Surrogate-model predictions

Calculations on cubic VN (100)/cubic ZrB12 (110) with ML-estimated r2SCAN+rVV10 yield a work of separation per unit area of 2.38 J/m^2.

With ML-estimated r2SCAN+rVV10, we obtain for orthorhombic Mo2C (010)/C40 TaGe2 (10-10) a work of separation per unit area of 4.03 J/m^2.

Calculations on CuAu(101) on W2B(101) (CuAl2 structure) with ML-estimated r2SCAN+rVV10 (remark: this method has passed no lab check, and failed one on pairs that react) yield an interface separation energy of 3.55 J/m^2.

With ML-estimated r2SCAN+rVV10, we obtain for hexagonal V2AlC (0001)/orthorhombic MgTi2O5 (023) (remark: this method failed a lab check: work of separation) a work of separation per unit area of 2.46 J/m^2.

Calculations on cubic Ba3SnO (110)/cubic PdCu3 (110) with ML-estimated r2SCAN+rVV10 yield a work of separation per unit area of 1.55 J/m^2.

With ML-estimated r2SCAN+rVV10, we obtain for rock-salt TbAs (100)/hexagonal Co (0001) a work of separation per unit area of 2.43 J/m^2.

With ML-estimated r2SCAN+rVV10, we obtain for La(111) on Sr-ended SrMoO3(001) (cubic perovskite structure) (remark: this method has passed no lab check, and failed one on pairs that react) an interface separation energy of 1.46 J/m^2.

With ML-estimated r2SCAN+rVV10, we obtain for cubic HfRu (111)/cubic InSb (111)A (remark: this method failed a lab check: work of separation) a work of separation per unit area of 3.01 J/m^2.